Estimates from a network trained on simulations for real and hypothetical materials (not first-principles results)

With an ML model of the study of a defect (r²SCAN+rVV10, against HSE06's band edges), we obtain for H at an interstitial site (Hᵢ) in InSiAs (space group Imm2) (remark: further charges may be stable) a defect formation energy at mid-gap under the most favorable growth conditions of 1.59 eV.
With ML-r²SCAN+rVV10, we obtain for Zn₅O₄Se (space group I-4) an estimated band gap of 1.03 eV.
Calculations on Hf4Mn3Bi3B4O25 (space group P-1) with ML-r²SCAN and r²SCAN+rVV10 yield a low-frequency dielectric constant of 23.3.
Calculations on NaV₃(SO₄)₂(OH)₆ (space group R-3m) with ML-r²SCAN+U yield a ΔEf of -1.80 eV/atom.